Rough figures, taken from calculations and perturbed at random

crystal; symmetry; case; theory; remark; result
cubic BAs; -; complex of an As vacancy and substitutional Be on the B site (V_As–Be_B); approximate HSE06; "Be_B–v_As(-1) can rearrange into a lower defect; Be_B–v_As can rearrange into a lower defect; v_As(-1) can rearrange into a lower defect"; binding energy (positive if they attract) (Fermi level at the conduction band's bottom) 0.61 eV
monoclinic HfO₂; P2₁/c, monoclinic; complex of substitutional Ti on the Hf site and substitutional Sc on the Hf site (Ti_Hf–Sc_Hf); approximate HSE06; -; transition level above valence band (-1/-2) 4.38 eV
wurtzite AlN; P63mc; Si on Al's site next to interstitial N; approximate HSE06; -; transition level above valence band (+1/0) 1.55 eV
HfZrO₄; Pc, monoclinic; complex of substitutional Sc on the Hf site and substitutional La on the Hf site (Sc_Hf–La_Hf), atomically ordered alloy; approximate HSE06; -; binding energy (positive if they attract) (Fermi level at the conduction band's bottom) 0.01 eV
zinc-blende CdTe; -; complex of a Cd vacancy and substitutional Ag on the Cd site (V_Cd–Ag_Cd); approximate HSE06; "Ag_Cd–v_Cd(-3) is lower with its parts further apart; Ag_Cd–v_Cd can rearrange into a lower defect"; transition level above valence band (-2/-3) 0.55 eV
wurtzite ZnO; P63mc; Ga on Zn's site next to a vacancy of Zn; approximate HSE06; -; binding energy (positive if they attract) (Fermi level at the valence band's top) 0.04 eV
m-ZrO₂; -; complex of an O vacancy and substitutional F on the O site (V_O–F_O); approximate HSE06; -; binding energy (positive if they attract) (F_O(+1) + v_O(0) → F_O–v_O(+1)) 0.32 eV
α-GaN; -; complex of interstitial Ga and substitutional P on the N site (Gaᵢ–P_N); approximate HSE06; -; binding energy (positive if they attract) (P_N(0) + Ga_i(+1) → P_N–Ga_i(+1)) 0.89 eV